## RhTe$_{2}$/1L ZrS$_{3}$ junction
ML-r2SCAN+rVV10 results
work per unit area to rigidly separate the interface: 0.28 J m⁻²

## Ni(111)/1L PtTe$_{2}$ junction
ML-r2SCAN+rVV10 results
work per unit area to rigidly separate the interface: 1.68 J m⁻²

## Td-WTe$_{2}$/1L ZrNCl junction
ML-r2SCAN+rVV10 results
work per unit area to rigidly separate the interface: 0.22 J m⁻²

## monolayer phosphorene on AuAl2(111)
ML-r2SCAN+rVV10 results
work per unit area to rigidly separate the interface: 1.03 J m⁻²

## monolayer antimonene on ZrN(100)
ML-r2SCAN+rVV10 results
work per unit area to rigidly separate the interface: 1.41 J m⁻²

## Hf(0001)/1L SnSe junction
ML-r2SCAN+rVV10 results
work per unit area to rigidly separate the interface: 4.06 J m⁻²

## NbC(100)/1L PbI$_{2}$ junction
ML-r2SCAN+rVV10 results
work per unit area to rigidly separate the interface: 0.35 J m⁻²

## Al(110)/1L ZrS$_{3}$ junction
ML-r2SCAN+rVV10 results
work per unit area to rigidly separate the interface: 1.38 J m⁻²